Estimates for ideal, clean interfaces

Formula  Functional  Remark  Work of separation [J/m²]
cubic FeNi₃(100) on tetragonal Rb₂CaH₄(001)  ML-r²SCAN+rVV10  this method failed a lab check: work of separation  0.74
tetragonal KN₃(112) on orthorhombic AlO₂H(100)  ML-r²SCAN+rVV10  -  0.43
orthorhombic Fe₃C(110) on hexagonal Re(101̄0)  ML-r²SCAN+rVV10  -  5.3
orthorhombic BaAg₂(011) on cubic NdSe(100)  ML-r²SCAN+rVV10  -  0.72
hexagonal PtSb(101̄0) on cubic Si(100)  ML-r²SCAN+rVV10  this method failed a lab check: work of separation  1.75
cubic AcH₂(110) on orthorhombic LaYO₃(110)  ML-r²SCAN+rVV10  this method failed a lab check: work of separation  1.16
hexagonal YB₂(101̄0) on WC-type ZrTe(101̄0)  ML-r²SCAN+rVV10  -  1.72
cubic TiN(100) on orthorhombic OsAs₂(101)  ML-r²SCAN+rVV10  this method failed a lab check: work of separation  1.64
tetragonal CdGeAs₂(100) on tetragonal Ba₂SnO₄(001)  ML-r²SCAN+rVV10  -  0.83
KCl(001) with a W(110) overlayer  ML-r²SCAN+rVV10  this method failed a lab check: a work of adhesion's change between two substrates  0.45
C2/m CoGe(110) on Cmcm YGe(010)  ML-r²SCAN+rVV10  -  2.69
orthorhombic Cu₃Sn(001) on cubic SrTiO₃(100)  ML-r²SCAN+rVV10  this method failed a lab check: work of separation  0.73
P63/mmc TiSe(10-10) on Pm-3m Ni3Si(110)  ML-r²SCAN+rVV10  -  2.9
I4/mmm Gd2BiO2(103) on Pmn21 AgCu2PS4(010)  ML-r²SCAN+rVV10  this method failed a lab check: work of separation  0.78
tetragonal YB₄(100) on orthorhombic PtSi(100)  ML-r²SCAN+rVV10  -  3.3
HfGeO₄(001) with a TiN(001) overlayer  ML-r²SCAN+rVV10  this method failed a lab check: a work of adhesion's change between two substrates  1.31
rhombohedral CsICl₂(011̄2) on trigonal SnS₂(0001)  ML-r²SCAN+rVV10  -  0.14
orthorhombic TiGe₂(001) on cubic MgPd(110)  ML-r²SCAN+rVV10  -  2.43
hexagonal MoS₂(0001) on orthorhombic HfGeTe₄(010)  ML-r²SCAN+rVV10  -  0.2
orthorhombic Ni₂Si(101) on rhombohedral Sb₂Te₃(0001)  ML-r²SCAN+rVV10  this method failed a lab check: work of separation  1.28
Pnma Pt2Ge3(100) on Pm-3m YMg(111)  ML-r²SCAN+rVV10  -  3.47
MAX-phase Zr₂InN(0001) on orthorhombic FeB(210)  ML-r²SCAN+rVV10  -  4.39
MoSi2-type OsAl₂(001) on monoclinic InTaO₄(010)  ML-r²SCAN+rVV10  -  2.34
orthorhombic Hf₃AlN(010) on rhombohedral Ti₂O₃(0001)  ML-r²SCAN+rVV10  -  2.98
Pmc21 InGaN2(010) [wurtzite (10-10)] on Cmc21 Zn2PN3(100)  ML-r²SCAN+rVV10  -  1.68
LaScO₃(001) with a TiAl(101) overlayer  ML-r²SCAN+rVV10  this method failed a lab check: a work of adhesion's change between two substrates  1.73
NaCl-type TbN(100) on hexagonal CaIn₂P₂(0001)  ML-r²SCAN+rVV10  -  1.11
tetragonal MgF₂(101) on cubic CaTe(100)  ML-r²SCAN+rVV10  -  0.83
Pm-3m PaIr3(100) on Fm-3m LiCl(100)  ML-r²SCAN+rVV10  this method failed a lab check: work of separation  0.65
rhombohedral Bi₄Se₃(0001) on hexagonal Nb₄AlC₃(0001)  ML-r²SCAN+rVV10  -  2.61
cubic InAs(111)A on wurtzite CuI(0001)B  ML-r²SCAN+rVV10  -  1.01
monoclinic Cu₆Sn₅(001) on orthorhombic HfSi₂(010)  ML-r²SCAN+rVV10  -  2.6